Estimated by a model fitted to DFT

We ran ML-r²SCAN+rVV10 on PaAs2(001)/K2Se(110) (remark: this method failed a lab check: work of separation) and found that its work of separation is 0.52 J/m². When TcP3(100)/K3Sb(10-10) is calculated with ML-r²SCAN+rVV10, the work of separation is 0.61 J/m². We ran ML-r²SCAN+rVV10 on R-3m PdCoO2(01-15) on I4/mmm Ca4P2O(001) (remark: this method failed a lab check: work of separation) and found that its work of separation is 2.25 J/m². We ran ML-r²SCAN+rVV10 on Ti2N(111)/BiOF(001) (remark: this method failed a lab check: work of separation) and found that its work of separation is 2.37 J/m². When SrHfO3(101)/Cu2ZnSnSe4(001) is calculated with ML-r²SCAN+rVV10, the work of separation is 1.42 J/m². When Ta2B(001)/TiAl(110) is calculated with ML-r²SCAN+rVV10, the work of separation is 4.46 J/m². We ran ML-r²SCAN+rVV10 on CoGa(110)/Nb3Al2C(110) and found that its work of separation is 3.39 J/m². When α-W(110)/YP(100) is calculated with ML-r²SCAN+rVV10, the work of separation is 2.64 J/m². When Pnma Ni2Si(100) on P4/mbm RbAlF4(001) is calculated with ML-r²SCAN+rVV10 (remark: this method failed a lab check: work of separation), the work of separation is 0.26 J/m². When HfB2(10-11)/WSi2(101) is calculated with ML-r²SCAN+rVV10, the work of separation is 4.61 J/m². When a film of Na(110) on Li2CO3(001) (zabuyelite structure) is calculated with ML-r²SCAN+rVV10 (remark: this method failed a lab check: a work of adhesion's change between two substrates), the work of separation is 0.44 J/m². When Ti2O3(0001)/TiGa3(001) is calculated with ML-r²SCAN+rVV10, the work of separation is 2.01 J/m². We ran ML-r²SCAN+rVV10 on Pt(100)/Co2MnSi(111) and found that its work of separation is 5.04 J/m². When Nb(110)/PrPt2(100) is calculated with ML-r²SCAN+rVV10, the work of separation is 3.76 J/m². When Pnma LaFeO3(100) on I-42m Ag2ZnSnS4(001) is calculated with ML-r²SCAN+rVV10, the work of separation is 0.69 J/m². We ran ML-r²SCAN+rVV10 on Fd-3m YIr2(110) on P-3m1 CaMg2As2(0001) (remark: this method failed a lab check: work of separation) and found that its work of separation is 2.3 J/m².